Neural-network predictions for possibly hypothetical materials

Sc2Pt on GaN(000-1) by ML-r²SCAN -> interface energy -0.51 J/m²